| crystal | space group | method | interband ε2 (2 eV) |
|---|---|---|---|
| monoclinic SrRu3O9 | P21/m | ML-r2SCAN | 9 |
| trigonal La2Pd6C | P-3m1 | ML-r2SCAN | 17 |
| tetragonal YZr2Ga | I4/mmm | ML-r2SCAN | 21 |
| monoclinic VSb2Se | P21/c | ML-r2SCAN | 19 |